Estimated by a model fitted to DFT

crystal & space group & case & functional & result \\
\hline
w-AlN & - & complex of a Fe atom occupying an Al site and S at a N site & estimated HSE06 & energy gain upon Fe_Al(-1) + S_N(+1) → Fe_Al–S_N(0) 1.2 eV \\
wurtzite GaN & - & complex of a Be_i interstitial and a Mn atom at an interstitial site & ML-HSE06 & neutral binding energy 0.92 eV \\
zinc-blende GaAs & - & nearest-neighbour configuration of the P_As substitutional defect and substitutional Ti on the Ga site & ML-HSE06 & binding energy (positive if they attract) (P_As(0) + Ti_Ga(0) → P_As–Ti_Ga(0)) 0.11 eV \\
germanium & - & complex of Si replacing a Ge atom and Te on the Ge site & ML-estimated HSE06 & binding energy in the neutral charge state -0.08 eV \\
monoclinic HfO2 & P21/c & carbon replacing an oxygen atom next to a P_Hf substitution & ML-estimated HSE06 & binding energy when E_F lies at mid-gap 2.79 eV \\
α-quartz SiO2 & - & one Ca atom in place of a host Si atom as a nearest neighbour of a single Ge atom replacing Si & surrogate HSE06 & binding energy (positive if they attract) (Ca_Si(0) + Ge_Si(0) → Ca_Si–Ge_Si(0)) 0.44 eV \\
rutile SnO2 & P42/mnm & interstitial Be atom and H at an interstitial site side by side & ML-estimated HSE06 & fixed-charge binding energy for Be_i(+2) + H_i(+1) + 2 e⁻ → Be_i–H_i(+1) -0.26 eV \\
monoclinic ZrO2 & - & Mg on the Zr site paired with an extra, interstitial Ni atom & ML-predicted HSE06 & binding energy with pair and constituents neutral 4.42 eV \\
alpha-Al2O3 & R-3c & complex of an interstitial F atom and the Cu interstitial at nearest-neighbour separation & surrogate HSE06 & reaction energy gain for Cu_i(+2) + F_i(-1) → Cu_i–F_i(+1) 1.3 eV \\
cubic BN & - & nearest-neighbor pair of a B vacancy and Mg at a B site & estimated HSE06 & pair binding energy for a Fermi level at the valence band's top 2.32 eV \\
cubic In2O3 & - & B-on-In substitution as a nearest neighbour of substitutional Ti on the In site & ML-estimated HSE06 & reaction energy gain for B_In(+1) + Ti_In(+1) → B_In–Ti_In(+2) 0 eV \\
zinc-blende BAs & - & nearest-neighbor pair of a N interstitial and Cl substituting for As & ML-predicted HSE06 & complex binding energy, Cl_As(0) + N_i(-1) → Cl_As–N_i(-1) 1.41 eV \\
HfZrO4 & Pc & Be interstitial and an empty O lattice site side by side, an ordered alloy & estimated HSE06 & binding energy (attraction positive) for v_O(0) + Be_i(+2) → v_O–Be_i(+2) 1.24 eV \\
β-Ga2O3 & - & complex of Sc replacing a Ga atom and a Zn atom occupying a Ga site & ML-estimated HSE06 & neutral complex dissociation energy 0.06 eV \\
4H-SiC & - & vacancy of C next to interstitial F & ML-predicted HSE06 & reaction energy gain for v_C(+2) + F_i(-1) → v_C–F_i(+1) 2.82 eV \\
hexagonal La2O3 & - & Mg_La-Zn_La pair & ML-estimated HSE06 & pair binding energy for a Fermi level at mid-gap 0.14 eV \\
diamond cubic Si & - & Ag on Si's site next to interstitial Li & surrogate HSE06 & binding energy (positive if they attract) (between neutral defects) 1.2 eV \\
tungstenite (WS2) & P63/mmc & complex of Ti occupying one W site and a single Ti atom replacing W at nearest-neighbour separation & ML-estimated HSE06 & binding energy associated with Ti_W(-1) + Ti_W(0) → Ti_W–Ti_W(-1) 0.24 eV \\
rutile (TiO2) & - & As replacing a Ti atom paired with Si in place of one O atom & ML-estimated HSE06 & binding energy (positive if they attract) (As_Ti(+1) + Si_O(+4) → As_Ti–Si_O(+5)) 0.96 eV \\
alpha-quartz GeO2 & P3121 & interstitial Cr atom in the first coordination shell of Cr at an interstitial site & ML-predicted HSE06 & complex binding energy for total charge +2 0.31 eV \\
3C-GaP & - & Be_Ga-Ta_Ga pair & ML-estimated HSE06 & binding energy for all-neutral constituents 1.73 eV \\
fluorite CaF2 & - & S on the F sublattice next to a single H interstitial & estimated HSE06 & stabilization energy of the pair in S_F(-1) + H_i(-1) → S_F–H_i(-2) -0.21 eV \\
C & Fd-3m & nearest-neighbour pair of N on the C sublattice and the O_C substitutional defect & ML-estimated HSE06 & defect-pair binding energy for N_C(0) + O_C(0) → N_C–O_C(0) 3.74 eV \\
cubic Sc2O3 & Ia-3 & Hf occupying one Sc site and a single Sb atom replacing Sc side by side & estimated HSE06 & stabilization energy of the pair in Hf_Sc(+1) + Sb_Sc(0) → Hf_Sc–Sb_Sc(+1) 0.16 eV \\